Learned estimates of DFT results for materials that may not exist

ML-r2SCAN run on Co22B6Sb (#225) finished: elastic shear modulus = 90 GPa
ML-r2SCAN+rVV10 run on amorphous O54Si35N11 at 3.056 g/cm³ (remark: a learned potential made the glass) finished: modulus of elasticity = 196 GPa
ML-r2SCAN with HSE06's shift run on Ag43S30Te27 glass (remark: a learned potential made the glass; this method failed a lab check) finished: predicted Tauc gap = 0.81 eV
ML-r2SCAN+rVV10 run on amorphous Ge66Al26Cu8 oxynitride with 37% N (remark: a learned potential made the glass) finished: mass density ρm = 4.31 g/cm³
ML-r2SCAN+rVV10 run on Zr16Ge6Te78 glass (remark: a learned potential made the glass) finished: energy of formation from the elements = -0.17 eV per atom
ML-r2SCAN+rVV10 run on Rb2YInS4 (#10) finished: hole effective mass mp* = 1.08 m_0
ML-r2SCAN run on Ag9AlS6 (#51) finished: hole effective mass mp* = 1.13 m_0
ML-HSE06 run on CdZnGe2P4 (#82), Mg_Zn center (remark: further charges may be stable) finished: ε(+/0) − Ev = 0.01 eV
ML-r2SCAN run on Zr3Al3C5 (P63/mmc) finished: elastic shear modulus = 169 GPa
ML-r2SCAN+rVV10 run on amorphous Sc40B31Hf29 oxynitride with 29% N (remark: a learned potential made the glass) finished: energy of formation from the elements = -2.84 eV per atom
ML-r2SCAN run on Sc5Zr2TiN8 (I4/mmm) finished: ρ(300 K) = 18.6 μΩ·cm
ML-HSE06 run on CsGd3O2AsI3 (#69) finished: predicted band gap Eg = 1.84 eV